Calculated results with some random noise added

Formula; System; Method; Result
polar orthorhombic HfO2; substitutional Mg on the Hf site as a nearest neighbour of substitutional Y on the Hf site; approximate HSE06; binding energy for Mg_Hf(-2) + Y_Hf(-1) → Mg_Hf–Y_Hf(-3) -0.13 eV
α-Al2O3; extra, interstitial H atom beside Mg replacing an Al atom; approximate HSE06; fixed-charge binding energy (q = +2) 0.42 eV